ML estimates for materials that may not exist (not calculations)

As₂NiZr₂ (P6₃/mmc, #194)
functional: ML-r2SCAN meta-GGA
remark: probably metallic, and in good metals electrons carry most of the heat
minimum lattice thermal conductivity: 1.0 W/(m K)

IPr₂Zn₂ (P6₃/mmc, #194)
functional: ML-r²SCAN+rVV10
states at Fermi level with spin-orbit coupling: 0.7 per eV per atom

B₂HfNi₂ (C2/c, #15)
functional: ML-r2SCAN meta-GGA
reflectance (450 nm): 45 %

C₁₁H₁₄Cu₃O₅As (P-1, #2)
functional: ML-HSE06 hybrid DFT
predicted least direct gap: 3.3 eV

Ba2SrZn2 (Cmmm)
functional: ML-r2SCAN meta-GGA
elastic constant (C11): 28 GPa

KGaVO4F (C2/c)
functional: ML-r²SCAN+SOC
conduction spin splitting coefficient α: 0.000 eV Å

As₃Ni₆RhTcY₂ (Cmmm, #65)
functional: ML-r2SCAN meta-GGA
net moment: 0.00 μB per atom

Ru6Si (P-3m1)
functional: ML-r2SCAN meta-GGA
magnetisation: 0.02 T

Ni₂Sc₈Si (C2/m, #12)
functional: ML-r2SCAN meta-GGA
elastic constant (C66): 40 GPa

Y4GeBiTe2 (P2/m)
functional: ML-r²SCAN+rVV10
absorption of a small sphere in water (700 to 1350 nm): 5.0 μm²/μm³

AgS₂Tb (P2₁/c, #14)
functional: ML-r2SCAN meta-GGA
reflectance below the gap: 0.22

GeSc₂Se₄ (Fd-3m, #227)
functional: ML-r²SCAN+rVV10
gap slope with pressure: -72 meV/GPa